ML estimates (not first-principles results):

We ran ML-r2SCAN+rVV10 on Ba$_{10}$Si$_5$Po$_{10}$Te$_6$S$_4$ in #11 and found that its electron effective mass m$_e$* along the c direction is 0.66 m0.
When PrNiSbO$_6$ in #149 is calculated with ML-r2SCAN, the electron effective mass m$_e$* along the c direction is 3.4 m0.